{"compound": "Na₆NiF₈", "space_group": "Fm3̄m, No. 225", "method": "ML-r²SCAN+U", "hole DOS mass m_dh [m_e]": 23.2}
{"compound": "K₂PtTeSe", "space_group": "Imm2, No. 44", "method": "ML-r²SCAN+rVV10", "hole DOS mass m_dh [m_e]": 2.75}